Estimates for ideal, clean interfaces

1. C15 ZrW2 (111)/hexagonal NbSi2 (10-10) junction: estimated r²SCAN+rVV10 interfacial work of separation 5 J/m^2
2. Ni (001)/RuSi (110) interface: estimated r²SCAN+rVV10 (remark: this method has passed no lab check, and failed one on pairs that react) interfacial work of separation 4.2 J/m^2
3. rhombohedral Ni3S2 (01-12)/cubic LaMg (110) junction: estimated r²SCAN+rVV10 interfacial work of separation 3.2 J/m^2
4. hcp Os (10-10)/orthorhombic Pd3S (111) junction: estimated r²SCAN+rVV10 interfacial work of separation 4.1 J/m^2
5. bcc W (110)/perovskite NdRhO3 (100) junction: estimated r²SCAN+rVV10 (remark: this method failed a lab check: work of separation) interfacial work of separation 4.2 J/m^2
6. hexagonal Ru (10-11)/orthorhombic BaPdS2 (010) junction: estimated r²SCAN+rVV10 (remark: this method failed a lab check: work of separation) interfacial work of separation 2.1 J/m^2
7. Au (001)/Ta2Si (101) interface: estimated r²SCAN+rVV10 (remark: this method has passed no lab check, and failed one on pairs that react) interfacial work of separation 3.3 J/m^2
8. bcc Nb (110)/chalcopyrite ZnSnSb2 (101) junction: estimated r²SCAN+rVV10 (remark: this method failed a lab check: work of separation) interfacial work of separation 2.3 J/m^2
9. P6/mmm TaB2(0001) on P63/mmc Mg(0001): estimated r²SCAN+rVV10 interfacial work of separation 3.4 J/m^2
10. trigonal Ag2F (10-10)/cubic AlAs (100) junction: estimated r²SCAN+rVV10 (remark: this method failed a lab check: work of separation) interfacial work of separation 2.7 J/m^2
11. Pnma YAlO3(110) on P63mc BeO(10-10): estimated r²SCAN+rVV10 interfacial work of separation 1.4 J/m^2
12. cubic FeRh (100)/orthorhombic Sr3P4 (010) junction: estimated r²SCAN+rVV10 (remark: this method failed a lab check: work of separation) interfacial work of separation 2.3 J/m^2